Values estimated by a neural network for possibly hypothetical materials (not first-principles results):

When Bi3GeS6 [Cmc21] is calculated with ML-r2SCAN+rVV10, the shear modulus G is 13 GPa.

We ran ML-DFT-r2SCAN on Ga3GePt4Sr2 [P-4m2] and found that its Drude plasma frequency is 4.4 eV.

We ran ML-r2SCAN with HSE06's shift on non-crystalline Si0.42W0.23Lu0.21Ti0.14O2.12 (remark: a learned potential made the glass; this method failed a lab check) and found that its predicted optical band gap (Tauc) is 4.4 eV.

When a neutral Zn vacancy in Zn2AuSi2 [Pm] (Zn-rich) is calculated with ML-DFT-r2SCAN, the formation energy is 0.4 eV.

We ran an ML model of a dielectric-dependent hybrid + SOC on the KNbO3–SrZr0.75Hf0.25O3 heterointerface, strained to SrTiO3 (001) (remark: this method failed a lab check) and found that its Ev(KNbO3) - Ev(SrZr0.75Hf0.25O3) is 0.3 eV.

We ran ML-r2SCAN+rVV10 with HSE06 band edges on the interface between Co(0001) and SrF2(111) (fluorite structure) and found that its n-type Schottky barrier is 3.5 eV.

When KTa0.5Sb0.5O3/LaScO3 on SrHfO3(001) is calculated with an ML model of a dielectric-dependent hybrid + SOC (remark: this method failed a lab check), the Ev(KTa0.5Sb0.5O3) - Ev(LaScO3) is -0.2 eV.

We ran ML-DFT-r2SCAN on C4Hf3Hg4Zr2 [R-3m] and found that its formation energy per atom is -0.7 eV atom⁻¹.